Estimates, from a fitted model

Each compound, then its ML-estimated electron affinity [eV]
K₀.₉Rb₀.₁Br is 0.73
Ba10Ge3S16 is 2.09
Cs2AgBi(FBr2)2 is 3.32
In₀.₅₇Ga₀.₄₃As is 4.34
Rb₂AgBiBr₃.₄₁I₂.₅₉ (#225) is 3.68
SnH₅CN₂Cl₃ is 3.41
CH₆NGeCl₃ is 2.88
RbLi2Sb is 1.89